SrHo₂Ag₂ (I4/mmm, tetragonal); ML-DFT (r2SCAN); reflectance dip wavelength 497 nm
YPt₄Ag (F4̄3m, cubic); ML-DFT (r2SCAN); reflectance dip wavelength 624 nm
CoAl₃ (Pnma, orthorhombic); ML-DFT (r2SCAN); reflectance dip wavelength 562 nm
La₄Mn₁₀Al₃Ga₁₃ (Pmm2, orthorhombic); ML-DFT (r2SCAN); reflectance dip wavelength 500 nm
Sr2Rh2Ir (Immm); ML-DFT (r2SCAN); reflectance dip wavelength 517 nm
SrPtGa (I4₁md, tetragonal); ML-DFT (r2SCAN); reflectance dip wavelength 505 nm
Mg₂IrAu (P4/mmm, tetragonal); ML-DFT (r2SCAN); reflectance dip wavelength 468 nm
Mg₂RhPd (Fm3̄m, cubic); ML-DFT (r2SCAN); reflectance dip wavelength 505 nm
SrOPtP (Imm2); ML-DFT (r2SCAN); reflectance dip wavelength 530 nm
HfINiIr (F4̄3m, cubic); ML-DFT (r2SCAN); reflectance dip wavelength 547 nm
La2Rh4GeSi3 (P-4m2); ML-DFT (r2SCAN); reflectance dip wavelength 488 nm
Hf₆TeGa₂ (P6̄2m, hexagonal); ML-DFT (r2SCAN); reflectance dip wavelength 455 nm
ThCr2Si2-type NdCo₂Si₂; ML-DFT (r2SCAN); reflectance dip wavelength 510 nm
Mg5Pd2Ag5 (Immm); ML-DFT (r2SCAN); reflectance dip wavelength 437 nm
Zr₄InN₂As (P6̄m2, hexagonal); ML-DFT (r2SCAN); reflectance dip wavelength 609 nm
SrPtCu (P6̄2m, hexagonal); ML-DFT (r2SCAN); reflectance dip wavelength 479 nm
SrY₄Ge₂N₂ (C2/c, monoclinic); ML-DFT (r2SCAN); reflectance dip wavelength 502 nm
Hf2Co3Ga (P-3m1); ML-DFT (r2SCAN); reflectance dip wavelength 564 nm
Y₂Ni₂Zn (C2/c, monoclinic); ML-DFT (r2SCAN); reflectance dip wavelength 503 nm
SrRh₂Hf₃ (P6/mmm, hexagonal); ML-DFT (r2SCAN); reflectance dip wavelength 458 nm
Sc2MoSn4 (I4/mmm); ML-DFT (r2SCAN); reflectance dip wavelength 540 nm
ZrMn₂Ni₉ (P4/mmm, tetragonal); ML-DFT (r2SCAN); reflectance dip wavelength 665 nm
CaTaRh₂ (P4/mmm, tetragonal); ML-DFT (r2SCAN); reflectance dip wavelength 509 nm
CaMg2La (Cmcm); ML-DFT (r2SCAN); reflectance dip wavelength 525 nm